# Approximate values from a learned model for real and hypothetical materials (not first-principles results)

Task: estimate the ML-HSE06 + spin-orbit coupling result for the InₓGa₁₋ₓSb (x = 0.3125)/AlSb heterojunction (substrate: InP(001)) (remark: this method failed a lab check).
Answer: conduction band offset ΔEc (positive if lower in In₀.₃₁₂₅Ga₀.₆₈₇₅Sb) 0.14 eV

Task: estimate the ML-r²SCAN result for the (102) surface of NiPd11Zn4 [P-42m].
Answer: electron work function 4.76 eV

Q: What does ML-r²SCAN give for NdScO₃ [Pnma] (at 300 K)?
A: The lattice thermal conductivity without isotope scattering is 5.4 W/(m K).

Task: estimate the ML-r²SCAN+rVV10 result for SrAc₃As₄ [Pm3̄m].
Answer: estimated bandgap 0.00 eV